Rough figures, taken from calculations and perturbed at random

approximate HSE06 run on GaAs, Cu interstitial carrying total charge +1, zinc-blende finished: migration energy (in all three dimensions) = 0.19 eV
approximate HSE06 run on YOF in R-3m, silicon migration by the interstitial mechanism, rhombohedral, charge +4 (remark: In r2SCAN a form with the displaced host atom further from the guest, or the host further rearranged, lies up to 0.3 eV below the lowest compact form; In r2SCAN the search met a form with two or more host atoms on other elements' sites, 2.6 eV under the path's top; The r2SCAN search in 96 sites also met a path whose top is at only about 1.6 eV; The lowest form's or the saddle's largest moves, in the smaller cell and then in HSE06, add up to over 0.8 Å, so HSE06's value is less sure) finished: migration enthalpy (within the (0 0 1) plane) = 2.12 eV